Learned estimates of DFT results (not simulated directly)

Calculations on CaTa2Cu5S12 (P-1, no. 2) with ML-r²SCAN+rVV10 yield a density of states at the Fermi level of 0.30 per eV per atom.

With ML-r2SCAN, we obtain for MnIr3 (P63/mmc, no. 194) a compressional wave velocity of 4.9 km s⁻¹.